Machine-learning estimates.

ML-r²SCAN run on NiAl2Zr6N9 (R3m) finished: formation energy = -1.6 eV per atom
ML-r²SCAN run on La2Nb2Zn2Si (P1) finished: formation energy = -0.3 eV per atom
ML-r2SCAN+U run on LiBa3Pu2O9 (P-1) finished: formation energy = -3.0 eV per atom
ML-vdW-DF3-opt2 run on Li2MgHfS4 (I-4m2) finished: formation energy = -1.5 eV per atom